Surrogate-model predictions

Crystal	Symmetry	System	Functional	Remark	Result
monoclinic ZrO2	P21/c	Mg on Zr's site next to S on O's site	ML-predicted HSE06	shallow levels aren't counted	0/-2 level, VBM-referenced 2.53 eV
cubic ZnS	-	substitutional Si on the Zn site and the Zn vacancy side by side	ML-predicted HSE06	shallow levels aren't counted	+2/0 level, VBM-referenced 0.28 eV
β-Si3N4	P63/m	Zn_Si substitution beside Mg in place of one Si atom	estimated HSE06	-	Fermi-level-dependent binding energy at the conduction band's bottom -2.2 eV
diamond-cubic Ge	-	Zn substituting for Ge with O at an interstitial site as its nearest neighbour	ML-HSE06	-	binding energy (attraction positive) for Zn_Ge(-2) + O_i(0) → Zn_Ge–O_i(-2) 0.03 eV
theta-Al2O3	-	Sr on Al's site next to a vacancy of Al	ML-estimated HSE06	shallow levels aren't counted	+1/0 level relative to the VBM 0.83 eV
SiC	-	Si-site O with an adjacent Si vacancy, q = 0, 3C	surrogate HSE06	-	energy barrier for diffusion (excluding formation) 7.06 eV
quartz (SiO2)	P3221	As_O-C_i pair	estimated HSE06	shallow levels aren't counted	-1/-3 level relative to the VBM 6.82 eV
C-type Sc2O3	-	1NN complex of C at a site normally held by O with Ga at a site normally held by O	ML-predicted HSE06	shallow levels aren't counted	thermodynamic +3/+1 level above the valence band 2.71 eV
monoclinic HfO2	-	nearest-neighbour configuration of Li at an interstitial site and the Hf interstitial	estimated HSE06	shallow levels aren't counted	ε(0/-1) − E_V 5.27 eV
rutile SnO2	P42/mnm	substitutional Mg on the Sn site in the first coordination shell of S occupying one O site	estimated HSE06	shallow levels aren't counted	transition level below conduction band (0/-2) 0.55 eV
zinc-blende GaAs	-	Cu_Ga-P_Ga complex	ML-HSE06	-	pair binding energy for a Fermi level at mid-gap 1.21 eV
InGaZnO4	P2/m	Al on In's site next to Cd on Ga's site, an ordered alloy	ML-predicted HSE06	-	binding energy (positive if they attract) (Al_In(0) + Cd_Ga(-1) → Al_In–Cd_Ga(-1)) 0.14 eV
cubic InP	F-43m	first-neighbour pair formed by B on the In sublattice and an interstitial Cu atom	ML-estimated HSE06	-	binding energy for all-neutral constituents 0.19 eV
wurtzite AlN	-	interstitial C paired with substitutional Li on the Al site at nearest-neighbour distance	surrogate HSE06	-	binding energy (positive if they attract) (Li_Al(-1) + C_i(+2) → Li_Al–C_i(+1)) 3.74 eV
2H-WS2	P63/mmc	first-neighbour pair formed by F occupying one S site and the C_S substitutional defect	ML-HSE06	-	binding energy (positive if they attract) (Fermi level at mid-gap) 0.94 eV
wurtzite ZnO	P63mc	Si replacing an O atom paired with a Fe interstitial	ML-HSE06	shallow levels aren't counted	+2/+1 level, VBM-referenced 1.71 eV
C	Fd-3m	migration of interstitial silver, diamond-cubic, charge 0	estimated r2SCAN	-	long-range migration barrier 2.04 eV
HfZrO4	Pc	first-neighbour pair formed by S occupying one O site and the Ta-on-Hf substitution, an ordered alloy	ML-predicted HSE06	shallow levels aren't counted	transition level above valence band (-3/-4) 5.41 eV
wurtzite GaN	-	Ag in place of one Ga atom paired with interstitial F	ML-HSE06	-	binding energy with the Fermi level at the conduction band's bottom -0.56 eV
TiC	Fm-3m	germanium hopping via vacancies, rock-salt, on Ti's site, paired with a vacancy of Ti	ML-r2SCAN	-	migration barrier 5.02 eV
zircon-type ZrSiO4	-	Li substituting for Si directly beside the Cl interstitial	estimated HSE06	-	pair binding energy for a Fermi level at mid-gap 2.69 eV
zinc-blende ZnSe	-	vacancy on the Se sublattice directly beside one Be atom in an interstitial position	ML-predicted HSE06	-	binding energy for all-neutral constituents 1.8 eV
sinoite (Si2N2O)	-	O on N's site next to a vacancy of O	ML-estimated HSE06	-	binding energy for all-neutral constituents 0.88 eV
cubic GaSb	-	zinc on the gallium site beside a boron atom occupying a gallium site	estimated HSE06	-	binding energy associated with B_Ga(0) + Zn_Ga(-1) → B_Ga–Zn_Ga(-1) 0.01 eV
zinc-blende CdTe	-	1NN complex of a single Hf atom replacing Cd with the Al_Cd substitutional defect	ML-predicted HSE06	-	binding energy (positive if they attract) (Al_Cd(+1) + Hf_Cd(0) → Al_Cd–Hf_Cd(+1)) 0.08 eV
rutile GeO2	-	1NN complex of substitutional P on the Ge site with the Al_Ge substitutional defect	ML-predicted HSE06	-	binding energy of the pair in charge state 0 0.53 eV
CuAu-I ordered InGaAs2	P-4m2	nearest-neighbor pair of an As vacancy and Sn replacing a Ga atom, an ordered alloy	estimated HSE06	-	binding energy (attraction positive) for Sn_Ga(+1) + v_As(+1) + 2 e⁻ → Sn_Ga–v_As(0) 0.51 eV
Au	Fm-3m	Ge_Au–V_Au complex, fcc	ML-predicted r2SCAN	-	migration barrier 0.39 eV
rutile TiO2	-	Cl on O's site next to Mg on Ti's site	ML-predicted HSE06	-	binding energy (positive if they attract) (Cl_O(+1) + Mg_Ti(-2) → Cl_O–Mg_Ti(-1)) 0.32 eV
zinc-blende SiGe	F-43m	nearest-neighbour configuration of one Ge atom in an interstitial position and Sb at a site normally held by Si, an ordered alloy	surrogate HSE06	-	stabilization energy of the pair in Sb_Si(+1) + Ge_i(0) → Sb_Si–Ge_i(+1) 0.05 eV
Ga2O3	C2/m	Se on O moving with a neighbouring V_O in the +2 charge state, β-phase	ML-r2SCAN	-	migration barrier 2.35 eV
cuprite Cu2O	-	barium atom occupying a copper site next to a tin atom occupying a copper site	estimated HSE06	-	binding energy evaluated at mid-gap -0.42 eV